Estimated by a model fitted to DFT

Crystal	Method	Remark	Work of separation [J/m²]
cerium(111) on a niobium nitride (001) substrate	surrogate r2SCAN+rVV10	this method has passed no lab check, and failed one on pairs that react	2.56
tetragonal CuAu(110) deposited on hexagonal cadmium sulfide (10-10)	surrogate r2SCAN+rVV10	this method failed a lab check: work of separation	1.19
P63/mmc WSe2(0001) on R-3 CaPtF6(01-12)	surrogate r2SCAN+rVV10	-	0.21
cubic iron(II,III) oxide (110) deposited on cubic zinc telluride (110)	surrogate r2SCAN+rVV10	this method failed a lab check: work of separation	0.84